Estimated by a model fitted to DFT

With ML-predicted HSE06, we obtain for In occupying one Zr site and one Cl atom in place of a host O atom on neighbouring sites in m-ZrO2 (remark: shallow levels aren't counted) a thermodynamic 0/-1 level above the valence band of 4.94 eV. Calculations on interstitial K beside a P_Si substitution in alpha-quartz SiO2 in P3221 with surrogate HSE06 (remark: shallow levels aren't counted) yield a position of the +2/0 level above the VBM of 4.36 eV.